Values estimated by a neural network for real and hypothetical materials (not simulated directly):

Formula & Symmetry & System & Theory & Remark & Result \\
\hline
La4P3Se & Cmmm & - & ML-r2SCAN & - & Drude plasma energy ħΩ_p 3.35 eV \\
a-W$_{0.45}$La$_{0.33}$Si$_{0.22}$O$_{2.29}$ & - & - & ML-r2SCAN & a learned potential made the glass & static relative permittivity ε$_{r}$ 11.8 \\
CaF$_{2}$(111) [Fm-3m]/TiS$_{2}$(0001) [P-3m1] stack, coincidence cell 2 & - & - & ML-r2SCAN+rVV10 with HSE06 band edges & - & ΔE$_{v}$ (CaF$_{2}$ relative to TiS$_{2}$) -3.29 eV \\
Ba$_{4}$CsFe$_{2}$H$_{15}$KLi & P-3m1 & - & ML-HSE06 & - & predicted band gap 3.15 eV \\
C$_{6}$Hg & P6/mmm & (10-11) facet & ML-r2SCAN+rVV10 & - & γ$_{surf}$ 1.32 J/m² \\
Ir$_{3}$PdSe$_{13}$Zr$_{3}$ & C2/m & - & ML-r2SCAN+rVV10 & - & E$_{f}$ -0.86 eV per atom \\
indium antimonate & I-4 & N atom occupying an O lattice site ($\mathrm{N_{O}}$) & ML-r2SCAN with HSE06 band edges & further charges may be stable & (+/0) level relative to the valence band maximum 1.09 eV \\
MgTa$_{2}$O$_{6}$(101) [P4$_{2}$/mnm]/SrZn$_{2}$P$_{2}$(0001) [P-3m1] stack & - & - & ML-r2SCAN+rVV10 with HSE06 band edges & - & ΔE$_{v}$ (MgTa$_{2}$O$_{6}$ relative to SrZn$_{2}$P$_{2}$) -3.39 eV \\
TaPd5Si & P4/mmm & - & ML-r2SCAN & - & Drude plasma energy ħΩ_p 3.04 eV \\
niobium in platinum at 900 K & - & - & ML-r2SCAN & - & ΔG$_{seg}$ at grain boundaries -0.04 eV \\
a-Ga$_{0.05}$Si$_{0.11}$Te$_{0.76}$S$_{0.08}$ & - & - & ML-HSE06 & a learned potential made the glass & predicted E$_{g}$ (without band tails) 1.39 eV \\
AgInTi$_{4}$ & Cmmm & (010) facet & ML-r2SCAN & - & work function φ 4.15 eV \\
Sc2HfPtC & P4/mmm & Hf and Pt on each other's sites, charge: 0 & ML-r2SCAN & - & swap energy ΔE$_{swap}$ for two nearby atoms 3.25 eV \\
Sr$_{2}$Zr(Se$_{4}$)(OH)$_{6}$·6H$_{2}$O & P-1 & (010) facet, from the bulk band edges & ML-HSE06 & - & VBM depth below vacuum 5.07 eV \\
Al$_{2}$Be$_{3}$Li$_{2}$Mg$_{2}$N$_{7}$ & P-1 & - & ML-r2SCAN+rVV10 & - & E$_{f}$ -1.03 eV per atom \\
ReRuTi$_{2}$ & P6$_{3}$/mmc & neutral vacancy on the Ru sublattice ($\mathrm{V_{Ru}}$), Ru-rich & ML-r2SCAN & - & E$_{f}$ 3.26 eV \\